MgZn2S3 (Cc, #9), S on the Zn site, defect formation energy minimized over growth conditions | ML-r2SCAN+rVV10 with HSE06 band edges (remark: further charges may be stable) | defect formation energy of the +1 charge state for EF at the valence band edge: 1.6 eV
Sc2Ti2O7 (P42/mmc, #131), Cl-for-O substitution, defect formation energy minimized over growth conditions | ML-r2SCAN with HSE06 band edges (remark: further charges may be stable) | defect formation energy of the +1 charge state for EF at the valence band edge: -2.0 eV
SrSiS3 (C2/c, #15), interstitial S, defect formation energy minimized over growth conditions | ML-r2SCAN with HSE06 band edges (remark: further charges may be stable) | defect formation energy of the +1 charge state for EF at the valence band edge: 0.3 eV
Cs12Li3GaSb4P14 (P-1, #2), interstitial Sb, defect formation energy minimized over growth conditions | ML-r2SCAN+rVV10 with HSE06 band edges (remark: further charges may be stable) | defect formation energy of the +1 charge state for EF at the valence band edge: 0.9 eV
Er3CuSnS7 (P63), Br on S's site, in the growth that favours it most | ML-r2SCAN with HSE06 band edges (remark: further charges may be stable) | defect formation energy of the +1 charge state for EF at the valence band edge: -0.3 eV
LuY3O6 (C2, #5), vanadium-for-Y substitution, defect formation energy minimized over growth conditions | ML-r2SCAN with HSE06 band edges (remark: further charges may be stable) | defect formation energy of the +1 charge state for EF at the valence band edge: -1.6 eV
Cu2CdSiSeS3 (Cm, #8), F-for-Se substitution, defect formation energy minimized over growth conditions | ML-r2SCAN+rVV10 with HSE06 band edges (remark: further charges may be stable) | defect formation energy of the +1 charge state for EF at the valence band edge: 0.4 eV
Y2Se3 (yttrium sesquiselenide) (C2/m, #12), Y vacancy, defect formation energy minimized over growth conditions | ML-r2SCAN with HSE06 band edges (remark: further charges may be stable) | defect formation energy of the +1 charge state for EF at the valence band edge: 2.5 eV